Machine-learning estimates, not calculations

Calculations on the Fm-3m Ni(110)/I222 Ag2BaSnS4(001) interface with ML-predicted r²SCAN+rVV10 (remark: this method failed a lab check: work of separation) yield a work of separation of 2.42 J m⁻². With ML-predicted r²SCAN+rVV10, we obtain for the Fm-3m Cu(111)/I-42d AgGaS2(110) interface (remark: this method failed a lab check: work of separation) a work of separation of 1.42 J m⁻². With ML-predicted r²SCAN+rVV10, we obtain for Fm-3m Au(111) on Fmmm Rb2P3(111) (remark: this method failed a lab check: work of separation) a work of separation of 0.86 J m⁻². Calculations on the Pm-3n Nb3Sn(110)/Fm-3m Ir(110) interface with ML-predicted r²SCAN+rVV10 yield a work of separation of 6.39 J m⁻². Calculations on an Al(111)/LaScO3(001) stack with ML-predicted r²SCAN+rVV10 (remark: this method failed a lab check: a work of adhesion's change between two substrates) yield a work of separation of 1.28 J m⁻². Calculations on Cmcm VB(001) on Cmcm YSi(010) with ML-predicted r²SCAN+rVV10 yield a work of separation of 2.46 J m⁻². Calculations on I4122 CdAs2(110) on P3121 B2O3(01-11) with ML-predicted r²SCAN+rVV10 yield a work of separation of 0.35 J m⁻². Calculations on the Pnma PtGe(011)/P6/mmm YSi2(11-20) interface with ML-predicted r²SCAN+rVV10 yield a work of separation of 1.68 J m⁻². Calculations on the Fd-3m YIr2(110)/P2_1/c SrNb2O6(010) interface with ML-predicted r²SCAN+rVV10 (remark: this method failed a lab check: work of separation) yield a work of separation of 1.67 J m⁻². Calculations on the P4/mbm Mo3B2(110)/Fd-3m HfW2(110) interface with ML-predicted r²SCAN+rVV10 yield a work of separation of 6.18 J m⁻². With ML-predicted r²SCAN+rVV10, we obtain for the Fm-3m HfB12(111)/Cmcm BaPd(010) interface a work of separation of 2.02 J m⁻². With ML-predicted r²SCAN+rVV10, we obtain for the Fm-3m ZrO2(111)/I4/mmm PbF4(001) interface a work of separation of 0.66 J m⁻². With ML-predicted r²SCAN+rVV10, we obtain for Fm-3m Co2FeAl(100) on Fm-3m Yb(100) a work of separation of 2.37 J m⁻². With ML-predicted r²SCAN+rVV10, we obtain for the Pnma TiSi(110)/Fm-3m ZrO2(110) interface (remark: this method failed a lab check: work of separation) a work of separation of 1.7 J m⁻². With ML-predicted r²SCAN+rVV10, we obtain for the Pnnm CuSe2(010)/Fm-3m TaN(100) interface a work of separation of 1.64 J m⁻². Calculations on F-43m ZnS(111)B on Fm-3m Cs2SnCl6(111) with ML-predicted r²SCAN+rVV10 yield a work of separation of 0.49 J m⁻².